Estimates for ideal, clean interfaces

1. hexagonal carbon(0001) on tetragonal Mo3B2(100): ML-predicted r2SCAN+rVV10 ideal work of separation 1.2 J/m²
2. α-Pt2Si(100) on rhombohedral nickel(II) sulfide (10-11): ML-predicted r2SCAN+rVV10 ideal work of separation 1.7 J/m²